Machine-learning estimates, not calculations

C2/m NbAs2(20-1) on I4/mmm TiH2(101) by ML-predicted r²SCAN+rVV10 -> separation work 2.06 J/m^2
Fd-3m ZnAl2O4(100)/Pa-3 PtP2(100) stack by ML-predicted r²SCAN+rVV10 -> separation work 2.14 J/m^2
Pm-3m NbIr3(100)/R-3m KBiS2(11-20) stack by ML-predicted r²SCAN+rVV10 (remark: this method failed a lab check: work of separation) -> separation work 2.26 J/m^2
Fm-3m Pt(111)/P-3m1 Co2AlSi2(0001) stack by ML-predicted r²SCAN+rVV10 -> separation work 4.39 J/m^2
P4/mbm Hf3Ge2(100)/Fm-3m ScN(100) stack by ML-predicted r²SCAN+rVV10 (remark: this method failed a lab check: work of separation) -> separation work 1.99 J/m^2
P4/mmm FePd(001)/P63/mmc RhTe(10-11) stack by ML-predicted r²SCAN+rVV10 -> separation work 3.19 J/m^2
Ga(010) on top of ZnF2(100) (rutile type) by ML-predicted r²SCAN+rVV10 (remark: this method has passed no lab check, and failed one on pairs that react) -> ideal work of separation (W_sep) 1.05 J/m^2
Pm-3n Nb3Sn(110) on Fm-3m KCl(100) by ML-predicted r²SCAN+rVV10 (remark: this method failed a lab check: work of separation) -> separation work 0.77 J/m^2
Pca21 HfO2(100)/Ama2 Sr2GeSe4(100) stack by ML-predicted r²SCAN+rVV10 -> separation work 0.45 J/m^2
Fm-3m PbSe(111)/F-43m SiC(110) stack by ML-predicted r²SCAN+rVV10 -> separation work 1.12 J/m^2
P63/mmc Hf(0001) on P63mc PbI2(0001) by ML-predicted r²SCAN+rVV10 (remark: this method failed a lab check: work of separation) -> separation work 0.87 J/m^2
Pmc21 ScAlN2(110) [wurtzite (10-10)] on Pm-3m RbGeI3(110) by ML-predicted r²SCAN+rVV10 -> separation work 1.15 J/m^2
P6/mmm YbSi2(11-21)/Pbca ZnAs(010) stack by ML-predicted r²SCAN+rVV10 (remark: this method failed a lab check: work of separation) -> separation work 1.21 J/m^2
P-6m2 NbN(10-10)/Fm-3m ThN(100) stack by ML-predicted r²SCAN+rVV10 -> separation work 2.64 J/m^2
P63/mmc Mo2GaC(0001)/P6/mmm NdGa2(0001) stack by ML-predicted r²SCAN+rVV10 -> separation work 3.74 J/m^2
CuAu(101) on top of HfO2(001) (baddeleyite structure) by ML-predicted r²SCAN+rVV10 (remark: this method failed a lab check: a work of adhesion's change between two substrates) -> ideal work of separation (W_sep) 1.05 J/m^2